IrV<sub>2</sub>O<sub>7</sub> in I4/mcm, (001) facet / ML-r2SCAN+rVV10 / electron work function: 6.99 eV
ScPt(110) (Pm-3m)/CrN(100) (Fm-3m) interface / ML-r2SCAN+rVV10 with HSE06 band edges (remark: this method failed a lab check) / n-type Schottky barrier height: 0.46 eV
amorphous Fe57B29Mo14 / ML-DFT-r2SCAN (remark: a learned potential made the glass) / gravimetric density: 7.64 g/cm3
AgNb(PO<sub>4</sub>)<sub>2</sub> in P-43m / ML-GW (G₀W₀@r2SCAN) / predicted band gap: 4.14 eV
Cu3PSe4 in Pmn21, Cu migration by the vacancy mechanism, charge: 1, path: the easiest / ML-r2SCAN on a learned potential's paths / diffusion barrier: 0.70 eV
YScIr<sub>2</sub>Ge<sub>4</sub> in Immm / ML-DFT-r2SCAN / plasma energy: 3.09 eV
C<sub>4</sub>H<sub>12</sub>N<sub>6</sub> in P2<sub>1</sub>/c / ML-r2SCAN+rVV10 / predicted band gap: 4.74 eV
Hf<sub>10</sub>Nb<sub>3</sub>Zn<sub>6</sub>B<sub>30</sub> in P1, (100) facet / ML-DFT-r2SCAN / surface formation energy: 2.32 J/m^2
BiTl2Se3 in Cc / ML-r2SCAN+rVV10 / formation enthalpy: -0.36 eV atom⁻¹
amorphous Ga<sub>0.8</sub>Ti<sub>0.2</sub>O<sub>1.6</sub>/4H-SiC interface / ML-r2SCAN with hybrid band edges (remark: a learned potential made the glass; this method failed a lab check) / conduction band discontinuity ΔE<sub>c</sub> (positive if higher in Ga<sub>0.8</sub>Ti<sub>0.2</sub>O<sub>1.6</sub>): -0.31 eV
Ta<sub>4</sub>GeC<sub>2</sub>Al in I4mm / ML-DFT-r2SCAN / formation enthalpy: -0.48 eV atom⁻¹
amorphous Si<sub>11</sub>Se<sub>75</sub>S<sub>14</sub> / an ML model of a learned potential / specific mass: 3.47 g/cm3
ordered Sc<sub>2</sub>Se<sub>2.5</sub>S<sub>0.5</sub> in C2/m, (001) facet / ML-r2SCAN+rVV10 / electron work function: 5.89 eV
amorphous (Y<sub>2</sub>O<sub>3</sub>)<sub>0.44</sub>(La<sub>2</sub>O<sub>3</sub>)<sub>0.394</sub>(SiO<sub>2</sub>)<sub>0.165</sub> / ML-DFT-HSE06 (remark: a learned potential made the glass) / predicted band gap including tail states: 4.93 eV
Mg2Cu on O-terminated diamond(111) / ML-r2SCAN with HSE06 band edges (remark: this method failed a lab check) / n-type Schottky barrier height: 4.19 eV
W in Im-3m, dilute V solute / ML-DFT-r2SCAN / E<sub>sol</sub> relative to the pure solute element: -0.37 eV